Approximate values from a learned model for known or invented materials

With ML-r²SCAN+rVV10, we obtain for Ag₂ZnPtS₄ (space group R-3m, rhombohedral) a shear modulus of 22.4 GPa. With ML-r²SCAN, we obtain for Ac₂Ta₂Ge₇ (space group P2₁/c, monoclinic) a shear modulus of 55 GPa. With ML-GGA-PBEsol, we obtain for Th₂PTi₂ (space group Cmcm, orthorhombic) a shear modulus of 46.0 GPa. With ML-r²SCAN, we obtain for Ca₂Y₂SnO₇ (space group R-3, rhombohedral) a shear modulus of 56 GPa. With ML-r²SCAN, we obtain for Y₂RhPd₃Ga₄ (space group P-4m2, tetragonal) a shear modulus of 26.0 GPa. With ML-r²SCAN, we obtain for Mg₃Zr₁₂Ti (space group P4/mmm, tetragonal) a shear modulus of 40.6 GPa. With ML-r²SCAN+rVV10, we obtain for Nb₃W₁₃ (space group Amm2, orthorhombic) a shear modulus of 140 GPa. With ML-r²SCAN, we obtain for Mg₅Cu₂ (space group Cccm, orthorhombic) a shear modulus of 26.1 GPa.